At the ML-r2SCAN+rVV10 shifted to the HSE06 gap level, As2S3 in P212121 shows a long-wavelength Δn of 0.248.
At the ML-r2SCAN shifted to the HSE06 gap level, AlCoMgO₄ in P4₁22 shows a long-wavelength Δn of 0.0091.
According to ML-r2SCAN+rVV10 shifted to the HSE06 gap, NaCs₃H₄ in I4/mmm has a long-wavelength Δn of 0.0054.
According to ML-r2SCAN shifted to the HSE06 gap, Zn₂Na₂SiS₅ in Pmm2 has a long-wavelength Δn of 0.046.
At the ML-r2SCAN+rVV10 shifted to the HSE06 gap level, Hf₂TeS₃ in P3̄m1 shows a long-wavelength Δn of 0.63.
According to ML-r2SCAN+rVV10 shifted to the HSE06 gap, H₁₂IrRhC₅S in R3 has a long-wavelength Δn of 0.052.
According to ML-r2SCAN+rVV10 shifted to the HSE06 gap, CdCs₂P₂S₆ in P2₁/c has a long-wavelength Δn of 0.124.
According to ML-r2SCAN shifted to the HSE06 gap, SnCsSeS₂ in P1̄ has a long-wavelength Δn of 0.269.
At the ML-r2SCAN+rVV10 shifted to the HSE06 gap level, C₈H₁₃NO₅Cr in Cmc2₁ shows a long-wavelength Δn of 0.052.
At the ML-r2SCAN+U shifted to the HSE06 gap level, ScGaUBr6 in P-31c shows a long-wavelength Δn of 0.056.
According to ML-r2SCAN shifted to the HSE06 gap, AgHf7O16 in P1 has a long-wavelength Δn of 0.31.
According to ML-r2SCAN shifted to the HSE06 gap, Mg₂CaH₆ in P2/c has a long-wavelength Δn of 0.030.
At the ML-r2SCAN shifted to the HSE06 gap level, MoSc₂₄Y₇O₄₈ in R3̄ shows a long-wavelength Δn of 0.0173.
According to ML-r2SCAN shifted to the HSE06 gap, V₂SiWO₇ in Cc has a long-wavelength Δn of 0.252.
At the ML-r2SCAN shifted to the HSE06 gap level, Bi₂Ca₂O₇ in Imma shows a long-wavelength Δn of 0.035.
According to ML-r2SCAN+rVV10 shifted to the HSE06 gap, PuCr₂Na₃Se₆ in C2/m has a long-wavelength Δn of 0.48.
At the ML-r2SCAN+U shifted to the HSE06 gap level, Sn₃MnLi₂O₈ in R3̄m shows a long-wavelength Δn of 0.038.
According to ML-r2SCAN shifted to the HSE06 gap, LiNdGaPPdO₈ in P1̄ has a long-wavelength Δn of 0.159.
At the ML-r2SCAN shifted to the HSE06 gap with spin–orbit coupling level, LiBiSe2 in R-3m shows a long-wavelength Δn of 0.268.
According to ML-r2SCAN+rVV10 shifted to the HSE06 gap, CuSc₂O₆Te in Pca2₁ has a long-wavelength Δn of 0.124.
According to ML-r2SCAN+rVV10 shifted to the HSE06 gap, BeNaRbI₄ in P2₁/m has a long-wavelength Δn of 0.0143.
At the ML-r2SCAN+rVV10 shifted to the HSE06 gap level, ZnLuRbS₃ in Cmcm shows a long-wavelength Δn of 0.106.
According to ML-r2SCAN+rVV10 shifted to the HSE06 gap, Zn₂HgRb₂Se₄ in C2/m has a long-wavelength Δn of 0.161.
At the ML-r2SCAN+rVV10 shifted to the HSE06 gap level, TlI7 in P-1 shows a long-wavelength Δn of 1.35.